Neural-network predictions for known or invented materials (not first-principles results)

ML-HSE06+SOC predicts that the junction between InAlAs (93.75% In) and In0.125Al0.875As0.375Sb0.625, pseudomorphic on InAs(001) (remark: this method failed a lab check) has a valence-band edge of In0.9375Al0.0625As above that of In0.125Al0.875As0.375Sb0.625 of -0.1 eV. ML-HSE06+SOC gives the junction between MgZnO (12.5% Mg) and In0.0625Al0.0625Ga0.875N, pseudomorphic on GaN(0001) (remark: this method failed a lab check) a valence-band edge of Mg0.125Zn0.875O above that of In0.0625Al0.0625Ga0.875N of 0.0 eV. ML-HSE06+SOC gives In0.1875Ga0.8125Sb/Al0.4375Ga0.5625Sb on GaSb(001) (remark: this method failed a lab check) a valence-band edge of In0.1875Ga0.8125Sb above that of Al0.4375Ga0.5625Sb of 0.3 eV. ML-HSE06+SOC gives the junction between AlAs and InAlAs (68.75% In), pseudomorphic on GaAs(001) (remark: this method failed a lab check) a valence-band edge of AlAs above that of In0.6875Al0.3125As of -0.6 eV. ML-HSE06+SOC predicts that the junction between InAs and ZnSTe (75% Te), pseudomorphic on AlP(001) (remark: this method failed a lab check) has a valence-band edge of InAs above that of ZnS0.25Te0.75 of 0.3 eV. ML-HSE06+SOC predicts that the junction between SiGe (46.875% Ge) and MgSe, pseudomorphic on GaAs(110) (remark: this method failed a lab check) has a valence-band edge of Si0.53125Ge0.46875 above that of MgSe of 2.0 eV. ML-HSE06+SOC gives the junction between CdSTe (25% Te) and Al0.9375Ga0.0625As0.125Sb0.875, pseudomorphic on InP(001) (remark: this method failed a lab check) a valence-band edge of CdS0.75Te0.25 above that of Al0.9375Ga0.0625As0.125Sb0.875 of -1.1 eV. ML-HSE06+SOC predicts that the junction between Cd0.0625Mg0.9375Se0.75Te0.25 and GaP, pseudomorphic on GaP0.6875Sb0.3125(001) (remark: this method failed a lab check) has a valence-band edge of Cd0.0625Mg0.9375Se0.75Te0.25 above that of GaP of -0.6 eV. ML-HSE06+SOC predicts that the junction between InGaAs (68.75% In) and Al0.8125Ga0.1875As0.625Sb0.375, pseudomorphic on InP(110) (remark: this method failed a lab check) has a valence-band edge of In0.6875Ga0.3125As above that of Al0.8125Ga0.1875As0.625Sb0.375 of 0.1 eV. ML-HSE06+SOC gives the junction between GaSb and In0.625Al0.375As0.625Sb0.375, pseudomorphic on GaSb(001) (remark: this method failed a lab check) a valence-band edge of GaSb above that of In0.625Al0.375As0.625Sb0.375 of 0.4 eV. ML-HSE06+SOC predicts that the junction between InP and Cd0.875Mg0.125S0.8125Te0.1875, pseudomorphic on InP(001) (remark: this method failed a lab check) has a valence-band edge of InP above that of Cd0.875Mg0.125S0.8125Te0.1875 of 0.4 eV. ML-HSE06+SOC predicts that the junction between In0.8125Ga0.1875As0.75P0.25 and Al0.3125Ga0.6875As0.4375Sb0.5625, pseudomorphic on In0.125Al0.875Sb(001) (remark: this method failed a lab check) has a valence-band edge of In0.8125Ga0.1875As0.75P0.25 above that of Al0.3125Ga0.6875As0.4375Sb0.5625 of -0.3 eV. ML-HSE06+SOC gives the junction between GaSb and Al0.9375Ga0.0625As0.3125Sb0.6875, pseudomorphic on GaAs0.3125Sb0.6875(001) (remark: this method failed a lab check) a valence-band edge of GaSb above that of Al0.9375Ga0.0625As0.3125Sb0.6875 of 0.7 eV. ML-HSE06+SOC predicts that In0.875Ga0.125As/In0.4375Al0.5625As0.625P0.375 on GaSb(110) (remark: this method failed a lab check) has a valence-band edge of In0.875Ga0.125As above that of In0.4375Al0.5625As0.625P0.375 of 0.2 eV. ML-HSE06+SOC predicts that the junction between GaAsSb (93.75% Sb) and In0.25Al0.75As0.6875Sb0.3125, pseudomorphic on In0.375Ga0.625As(001) (remark: this method failed a lab check) has a valence-band edge of GaAs0.0625Sb0.9375 above that of In0.25Al0.75As0.6875Sb0.3125 of 0.8 eV. ML-HSE06+SOC gives the junction between Al0.75Ga0.25As0.75Sb0.25 and InAlAs (6.25% In), pseudomorphic on InP(001) (remark: this method failed a lab check) a valence-band edge of Al0.75Ga0.25As0.75Sb0.25 above that of In0.0625Al0.9375As of 0.3 eV. ML-HSE06+SOC gives the junction between MgTe and ZnMgTe (31.25% Zn), pseudomorphic on MgS0.3125Te0.6875(001) (remark: this method failed a lab check) a valence-band edge of MgTe above that of Zn0.3125Mg0.6875Te of -0.2 eV. ML-HSE06+SOC gives the junction between InAlAs (75% In) and InAlAs (81.25% In), pseudomorphic on InP(110) (remark: this method failed a lab check) a valence-band edge of In0.75Al0.25As above that of In0.8125Al0.1875As of -0.1 eV. ML-HSE06+SOC predicts that AlAs0.5625P0.4375/InAs on GaAs(001) (remark: this method failed a lab check) has a valence-band edge of AlAs0.5625P0.4375 above that of InAs of -1.0 eV. ML-HSE06+SOC gives the junction between AlGaAs (75% Al) and In0.375Ga0.625As0.3125P0.6875, pseudomorphic on GaAs(001) (remark: this method failed a lab check) a valence-band edge of Al0.75Ga0.25As above that of In0.375Ga0.625As0.3125P0.6875 of -0.2 eV. ML-HSE06+SOC predicts that In0.25Al0.0625Ga0.6875As/In0.125Ga0.875As0.8125P0.1875 on GaAs(001) (remark: this method failed a lab check) has a valence-band edge of In0.25Al0.0625Ga0.6875As above that of In0.125Ga0.875As0.8125P0.1875 of 0.1 eV. ML-HSE06+SOC gives the junction between GaAsSb (50% Sb) and AlAsP (31.25% P), pseudomorphic on GaAs(001) (remark: this method failed a lab check) a valence-band edge of GaAs0.5Sb0.5 above that of AlAs0.6875P0.3125 of 1.4 eV. ML-HSE06+SOC gives the junction between AlGaN (62.5% Al) and In0.3125Al0.4375Ga0.25N, pseudomorphic on GaN(10−10) (remark: this method failed a lab check) a valence-band edge of Al0.625Ga0.375N above that of In0.3125Al0.4375Ga0.25N of -0.4 eV. ML-HSE06+SOC gives the junction between InGaAs (56.25% In) and AlGaSb (81.25% Al), pseudomorphic on GaP(001) (remark: this method failed a lab check) a valence-band edge of In0.5625Ga0.4375As above that of Al0.8125Ga0.1875Sb of -0.6 eV.